{"formula": "rhombohedral Be2Sr3Sb5Se10Cl5", "sg": "R3m, no. 160", "xc": "ML-r2SCAN meta-GGA", "ε_elec from r2SCAN": 7.2}
{"formula": "triclinic Bi2Cd3Sr5S3O8", "sg": "P1, no. 1", "xc": "ML-r2SCAN meta-GGA", "ε_elec from r2SCAN": 4.9}
{"formula": "orthorhombic FeGa12O20", "sg": "I222, no. 23", "xc": "ML-HSE06 hybrid DFT", "electronic part of the relative permittivity (εel)": 4.0}
{"formula": "monoclinic C4H7BaNO5", "sg": "P21/c, no. 14", "xc": "ML-HSE06 hybrid DFT", "electronic part of the relative permittivity (εel)": 2.5}
{"formula": "NaPu2TlPb4O12", "sg": "C2/m", "xc": "ML-HSE06 hybrid DFT", "electronic part of the relative permittivity (εel)": 5.4}
{"formula": "tetragonal SrNa2GeSe4", "sg": "I-42m, no. 121", "xc": "ML-HSE06 hybrid DFT", "electronic part of the relative permittivity (εel)": 5.1}
{"formula": "orthorhombic CoTmRbTe3", "sg": "Cmcm, no. 63", "xc": "ML-HSE06 hybrid DFT", "electronic part of the relative permittivity (εel)": 6.8}
{"formula": "orthorhombic HgCuSBr", "sg": "Pmma, no. 51", "xc": "ML-r²SCAN and r²SCAN+rVV10", "electronic part of the relative permittivity (εel)": 6.4}
{"formula": "trigonal PbSiTeO6", "sg": "P312, no. 149", "xc": "ML-PBEsol+U", "electronic part of the relative permittivity (εel)": 4.4}
{"formula": "monoclinic Bi2SiO5", "sg": "C2/c, no. 15", "xc": "ML-HSE06 hybrid DFT", "electronic part of the relative permittivity (εel)": 4.3}
{"formula": "monoclinic PrNaO2", "sg": "P21/c, no. 14", "xc": "ML-GGA-PBEsol", "electronic part of the relative permittivity (εel)": 4.2}
{"formula": "Sr7Mn4O15", "sg": "I4/mmm", "xc": "ML-HSE06 hybrid DFT", "electronic part of the relative permittivity (εel)": 5.3}
{"formula": "rhombohedral Ra2TeO", "sg": "R-3m, no. 166", "xc": "ML-HSE06 hybrid DFT", "electronic part of the relative permittivity (εel)": 4.9}
{"formula": "Ba3P6O6N8", "sg": "P-1", "xc": "ML-r²SCAN0", "electronic part of the relative permittivity (εel)": 3.2}
{"formula": "orthorhombic GaAuCuO4", "sg": "Imma, no. 74", "xc": "ML-r2SCAN meta-GGA", "electronic part of the relative permittivity (εel)": 6.1}
{"formula": "monoclinic GaSc2O4", "sg": "P21/c, no. 14", "xc": "ML-r2SCAN meta-GGA", "ε_elec from r2SCAN": 4.6}
{"formula": "monoclinic Sc9Ge20N37", "sg": "C2, no. 5", "xc": "ML-r²SCANh", "electronic part of the relative permittivity (εel)": 5.7}
{"formula": "tetragonal CaSrSeF2", "sg": "P4/n, no. 85", "xc": "ML-r²SCAN and r²SCAN+rVV10", "electronic part of the relative permittivity (εel)": 3.5}
{"formula": "monoclinic Sn6Mn4Sr2Ge3Se15", "sg": "C2, no. 5", "xc": "ML-r2SCAN meta-GGA", "ε_elec from r2SCAN": 12}
{"formula": "Ag3Zn2F7", "sg": "I4/mmm", "xc": "ML-HSE06 hybrid DFT", "electronic part of the relative permittivity (εel)": 2.7}
{"formula": "triclinic RhNiGaO4", "sg": "P1, no. 1", "xc": "ML-r2SCAN meta-GGA", "ε_elec from r2SCAN": 6.2}
{"formula": "melilite-type Be2Nd2SiO7", "xc": "ML-r²SCAN and HSE06", "electronic part of the relative permittivity (εel)": 3.3}
{"formula": "orthorhombic B2P3Pt3Au3S11", "sg": "P212121, no. 19", "xc": "ML-r2SCAN meta-GGA", "ε_elec from r2SCAN": 8}
{"formula": "monoclinic RhIn4AlO9", "sg": "P21/c, no. 14", "xc": "ML-r²SCAN0", "electronic part of the relative permittivity (εel)": 4.2}
{"formula": "orthorhombic InPb2SbSe5", "sg": "Cmc21, no. 36", "xc": "ML-HSE06 hybrid DFT", "electronic part of the relative permittivity (εel)": 12}
{"formula": "tetragonal Ga2ZnSiN4", "sg": "I-42m, no. 121", "xc": "ML-HSE06 hybrid DFT", "electronic part of the relative permittivity (εel)": 4.9}
{"formula": "triclinic CuC3N3H4Cl", "sg": "P-1, no. 2", "xc": "ML-r²SCAN and r²SCAN+rVV10", "electronic part of the relative permittivity (εel)": 3.2}
{"formula": "triclinic InBe4Cd15S20", "sg": "P1, no. 1", "xc": "ML-r2SCAN meta-GGA", "ε_elec from r2SCAN": 6.0}
{"formula": "orthorhombic antiperovskite Ba3SiO", "xc": "ML-r²SCANh", "electronic part of the relative permittivity (εel)": 12}
{"formula": "Sr2AsPF14", "sg": "P-1", "xc": "ML-r²SCAN and r²SCAN+rVV10", "electronic part of the relative permittivity (εel)": 2.0}
{"formula": "KIn(CO3)2", "sg": "R-3", "xc": "ML-r2SCAN meta-GGA", "electronic part of the relative permittivity (εel)": 2.6}
{"formula": "ZnBeTe2", "sg": "Cm", "xc": "ML-HSE06 hybrid DFT", "electronic part of the relative permittivity (εel)": 7.0}